A fitted model's guesses for materials that may not exist.

ML-r²SCAN on a learned potential's paths run on VSr2O4F [Pna2_1], migration of the strontium vacancy, ion charge: 2, path: the easiest finished: migration energy barrier = 1.24 eV
ML-r²SCAN run on W(H) alloy at 650 K finished: grain-boundary segregation free energy ΔG_seg = -1.41 eV
ML-HSE run on VCoO4 [C2/m] finished: ε∞ = 6.10
ML-r²SCAN+rVV10 run on PaCs2S3 [R-3] finished: estimated band gap Eg = 0.73 eV